A fitted model's guesses for known or invented materials:

We ran ML-r²SCAN+rVV10 on C40 NbGe₂(0001) grown on hexagonal CuI(112̄0) (remark: this method failed a lab check) and found that its work of separation per unit area is 1.00 J/m^2. When hexagonal Ta₂AlC(0001) grown on CdSb₂(100) (Pna2₁) is calculated with ML-r²SCAN+rVV10 (remark: this method failed a lab check), the work of separation per unit area is 2.41 J/m^2. When cubic RbI(110) grown on orthorhombic Ti₃B₄(001), fit 2 is calculated with ML-r²SCAN+rVV10 (remark: this method failed a lab check), the work of separation per unit area is 0.55 J/m^2. When delafossite PtCoO₂(0001) grown on cubic SiC₂N₄(111) is calculated with ML-r²SCAN+rVV10 (remark: this method failed a lab check), the work of separation per unit area is 2.26 J/m^2. When monoclinic Ir₄Si₅(100) grown on monoclinic Nb₂O₅(111) is calculated with ML-r²SCAN+rVV10 (remark: this method failed a lab check), the work of separation per unit area is 1.79 J/m^2. When hexagonal CaIn₂P₂(101̄0) grown on rhombohedral LaCuO₂(011̄2) is calculated with ML-r²SCAN+rVV10 (remark: this method failed a lab check), the work of separation per unit area is 0.65 J/m^2. When cubic TaIr₃(110) grown on fluorite-type HgF₂(110) is calculated with ML-r²SCAN+rVV10 (remark: this method failed a lab check), the work of separation per unit area is 3.40 J/m^2. When P4/nmm NdSF(001) on Pm-3m PbTiO3(100) is calculated with ML-r²SCAN+rVV10 (remark: this method failed a lab check), the work of separation per unit area is 0.90 J/m^2. We ran ML-r²SCAN+rVV10 on cubic CoSi(110) grown on rhombohedral MgPdF₆(112̄0) (remark: this method failed a lab check) and found that its work of separation per unit area is 3.21 J/m^2. When rhombohedral La₄Ti₃O₁₂(0001) grown on orthorhombic Si₂N₂O(110) is calculated with ML-r²SCAN+rVV10 (remark: this method failed a lab check), the work of separation per unit area is 2.10 J/m^2. We ran ML-r²SCAN+rVV10 on cubic SnTe(100) grown on rhombohedral RbLuO₂(101̄4) (remark: this method failed a lab check) and found that its work of separation per unit area is 0.57 J/m^2. We ran ML-r²SCAN+rVV10 on 1T'-MoTe₂(001) grown on wurtz-kesterite Ag₂ZnSiS₄(010) (remark: this method failed a lab check) and found that its work of separation per unit area is 0.28 J/m^2. When tetragonal CrO₂(110) grown on 2H-AgAlO₂(101̄0), fit 2 is calculated with ML-r²SCAN+rVV10 (remark: this method failed a lab check), the work of separation per unit area is 0.95 J/m^2. When hexagonal AuSn(101̄0) grown on cubic CaO(100) is calculated with ML-r²SCAN+rVV10 (remark: this method failed a lab check), the work of separation per unit area is 0.64 J/m^2. When cubic KBr(100) grown on orthorhombic InPO₄(011) is calculated with ML-r²SCAN+rVV10 (remark: this method failed a lab check), the work of separation per unit area is 0.54 J/m^2. We ran ML-r²SCAN+rVV10 on tetragonal Co₂B(101) grown on cubic Si(111) (remark: this method failed a lab check) and found that its work of separation per unit area is 3.69 J/m^2. When P21/m HfSe3(001) on Pm-3m RbAu(110) is calculated with ML-r²SCAN+rVV10 (remark: this method failed a lab check), the work of separation per unit area is 0.46 J/m^2. When cubic YP(100) grown on cubic Ge(100), fit 3 is calculated with ML-r²SCAN+rVV10 (remark: this method failed a lab check), the work of separation per unit area is 1.15 J/m^2. We ran ML-r²SCAN+rVV10 on I4/mmm TaNi2(110) on Fd-3m NdMg2(110), fit 3 (remark: this method failed a lab check) and found that its work of separation per unit area is 2.88 J/m^2. When Fm-3m NaF(100) on I-42d CuGaS2(110) is calculated with ML-r²SCAN+rVV10 (remark: this method failed a lab check), the work of separation per unit area is 0.34 J/m^2. We ran ML-r²SCAN+rVV10 on orthorhombic ScSi(010) grown on orthorhombic BaTiO₃(010), fit 2 (remark: this method failed a lab check) and found that its work of separation per unit area is 1.53 J/m^2. We ran ML-r²SCAN+rVV10 on tetragonal PbTiO₃(100) grown on tetragonal Ca₂ZnN₂(001), fit 3 (remark: this method failed a lab check) and found that its work of separation per unit area is 2.24 J/m^2. When Fm-3m ZrB12(111) on P4/nmm Ba2OTe(001) is calculated with ML-r²SCAN+rVV10 (remark: this method failed a lab check), the work of separation per unit area is 0.92 J/m^2. When cubic HfRu(110) grown on A15 Nb₃Te(110) is calculated with ML-r²SCAN+rVV10 (remark: this method failed a lab check), the work of separation per unit area is 4.20 J/m^2. When tetragonal ThOS(001) grown on hexagonal BN(0001) is calculated with ML-r²SCAN+rVV10 (remark: this method failed a lab check), the work of separation per unit area is 0.29 J/m^2. When P42/mnm TaO2(100) on Cm AlGa3N4(010) [wurtzite (11-20)] is calculated with ML-r²SCAN+rVV10 (remark: this method failed a lab check), the work of separation per unit area is 1.92 J/m^2. When tetragonal Cu₂HgGeS₄(001) grown on tetragonal BaTe₃(001) is calculated with ML-r²SCAN+rVV10 (remark: this method failed a lab check), the work of separation per unit area is 0.42 J/m^2. When fluorite ThO₂(110) grown on orthorhombic BaTiO₃(010) is calculated with ML-r²SCAN+rVV10 (remark: this method failed a lab check), the work of separation per unit area is 1.36 J/m^2. When Pnma PdGe(011) on Fm-3m TiC(100) is calculated with ML-r²SCAN+rVV10 (remark: this method failed a lab check), the work of separation per unit area is 1.82 J/m^2. When orthorhombic Ru₅Si₃(110) grown on cubic Cu₃Au(110), fit 4 is calculated with ML-r²SCAN+rVV10 (remark: this method failed a lab check), the work of separation per unit area is 3.83 J/m^2. When hexagonal TaSi₂(101̄0) grown on 1T'-MoTe₂(001) is calculated with ML-r²SCAN+rVV10 (remark: this method failed a lab check), the work of separation per unit area is 1.22 J/m^2. We ran ML-r²SCAN+rVV10 on tetragonal Hf₂Ge(112) grown on cubic NaBr(100) (remark: this method failed a lab check) and found that its work of separation per unit area is 0.64 J/m^2.